# Output of a DFT surrogate for possibly hypothetical materials

## rock-salt KF(100)/TiO2(100) [P4_2/mnm]
ML-r²SCAN+rVV10 results
remark: this method failed a lab check
interfacial work of separation: 0.2 J/m^2

## orthorhombic ScSi(010)/cubic GaAs(100)
ML-r²SCAN+rVV10 results
remark: this method failed a lab check
interfacial work of separation: 1.8 J/m^2

## cubic LaCd(110)/cubic LaPt2(110)
ML-r²SCAN+rVV10 results
remark: this method failed a lab check
interfacial work of separation: 2.7 J/m^2

## tetragonal AcOCl(001)/orthorhombic FeSe2(001)
ML-r²SCAN+rVV10 results
remark: this method failed a lab check
interfacial work of separation: 0.4 J/m^2